Source of all values: a machine-learned model estimating the named method's output, not calculations or measurements. Some random noise has been added.

Q: What is the estimated r2SCAN+rVV10 interfacial work of separation for Nb(110) on FeB-type HfSi(210) with 12.2 atoms/nm² of Cl trapped beneath the film (remark: this method has passed no lab check, and failed one on pairs that react)? A: about 0.9 J/m².
The short answer is that the estimated r2SCAN relaxed interfacial work of separation for a film of Cu(001) on MgB2(10-11) (aluminium diboride structure) with B at 1/2 monolayer coverage at the interface (remark: not checked against measurements) is 2.5 J/m2.
The short answer is that the estimated r2SCAN+rVV10 film-substrate work of separation (including relaxation, with the impurity remaining on the surface where it is more stable) for the interface between TiN(001) and N-ended ε-Fe2N-type Ta2N(-12-11) containing a sheet density of 6.9e14 S atoms per cm² (remark: this method has passed no lab check, and failed one on pairs that react) is 1.2 J/m2.
For TaSi2(11-21) (C40 structure) covered first with F at a coverage of 0.60 ML and then with Ag(001) (remark: not checked against measurements), we find the estimated r2SCAN interfacial work of separation to be 0.6 J/m2.
Estimated r2SCAN+rVV10 puts the work of separation for a film of Re(0001) on Pb-ended PbTiO3(100) (tetragonal perovskite structure) with O at 8.4 atoms per nm² at the interface (remark: this method failed a lab check: a work of adhesion's change between two substrates) at 0.3 J/m².
For a film of Au(111) on CuAl2-type Ta2Si(112) with 4.6 atoms/nm² of N at the interface (remark: this method has passed no lab check, and failed one on pairs that react), estimated r2SCAN+rVV10 gives the relaxed separation work as 2.2 J/m2.
As for Co(0001) on molybdenum disilicide-type WSi2(001) with Mg at an areal density of 13.0 nm^-2 trapped beneath the film (remark: not checked against measurements), the relaxed work of adhesion with estimated r2SCAN comes out at 2.04 J/m2.
